crystal	space group	method	plasma frequency [eV]
Ce5RhPb3	P63/mcm, #193	ML-r2SCAN	1.41